Surrogate-model predictions for possibly hypothetical materials (not first-principles results).

We ran an ML model of a learned potential on glassy Ga<sub>23</sub>Ge<sub>33</sub>S<sub>44</sub> and found that its ρ<sub>mass</sub> is 3.8 g cm⁻³.